Machine-learning estimates, not calculations

1. Fm$\bar{3}$m CoSi$_2$(110) on a P2$_1$/c LaTaO$_4$(001) substrate: surrogate r2SCAN+rVV10 (remark: this method failed a lab check: work of separation) separation work 0.87 J m⁻²
2. Im-3m Nb(110) on P-3m1 SiTe2(10-10): surrogate r2SCAN+rVV10 separation work 2.94 J m⁻²
3. F$\bar{4}$3m BeTe(110) on a R$\bar{3}$m B(11$\bar{2}$0) substrate: surrogate r2SCAN+rVV10 separation work 1.2 J m⁻²
4. R$\bar{3}$m PdCoO$_2$(01$\bar{1}$5) on a P$\bar{6}$m2 WC(10$\bar{1}$0) substrate: surrogate r2SCAN+rVV10 separation work 3.17 J m⁻²
5. P4/mmm FePd(001) on a Pm$\bar{3}$m ScAl$_3$(100) substrate: surrogate r2SCAN+rVV10 separation work 3.76 J m⁻²
6. Pm$\bar{3}$m TiTc(100) on a P6$_3$/mmc SrAgP(10$\bar{1}$4) substrate: surrogate r2SCAN+rVV10 (remark: this method failed a lab check: work of separation) separation work 2.64 J m⁻²
7. Fm$\bar{3}$m TiC(100) on a P4$_2$/mnm ZnF$_2$(100) substrate: surrogate r2SCAN+rVV10 (remark: this method failed a lab check: work of separation) separation work 1.37 J m⁻²
8. Cmc2$_1$ Ag$_2$GeS$_3$(110) on a P4$_2$/mnm ZnSb$_2$O$_6$(100) substrate: surrogate r2SCAN+rVV10 separation work 0.94 J m⁻²